compound	functional	remark	DC dielectric constant
amorphous Ti61Nb25Sc14 oxide	ML-DFT-r2SCAN	a learned potential made the glass	28
amorphous AlGeOxNy (Al:Ge = 88:12, O:N = 75:25)	ML-DFT-r2SCAN	a learned potential made the glass	9
amorphous Ba70S15In15 oxide	ML-DFT-r2SCAN	a learned potential made the glass	15
amorphous Al63Cu32H5 at 2.543 g/cm³	ML-DFT-r2SCAN	a learned potential made the glass	16
amorphous Si–H (71 at.% Si and 29 at.% H, 2.090 g/cc)	ML-DFT-r2SCAN	a learned potential made the glass	13
amorphous Al0.56Si0.25Hf0.19O1.72	ML-DFT-r2SCAN	a learned potential made the glass	9
amorphous Te0.75In0.25	ML-DFT-r2SCAN	a learned potential made the glass	29
amorphous Al61Si39 oxynitride with 33% N	ML-DFT-r2SCAN	a learned potential made the glass	8
amorphous Te0.61Si0.32Zn0.07O1.93	ML-DFT-r2SCAN	a learned potential made the glass	13
amorphous Si33Ti67	ML-DFT-r2SCAN	a learned potential made the glass	18
amorphous Si43N40H17 at 2.178 g/cm³	ML-DFT-r2SCAN	a learned potential made the glass	7.2
amorphous Sn0.63Ge0.37O2	ML-DFT-r2SCAN	a learned potential made the glass	12
amorphous Al0.66Zr0.18Hf0.16O1.67	ML-DFT-r2SCAN	a learned potential made the glass	13
amorphous Ag14Ge34Se32Te20	ML-DFT-r2SCAN	a learned potential made the glass	22
amorphous Sn0.82Ga0.11Si0.07O1.945	ML-DFT-r2SCAN	a learned potential made the glass	14
amorphous Si46B25La19Al10 oxide	ML-DFT-r2SCAN	a learned potential made the glass	8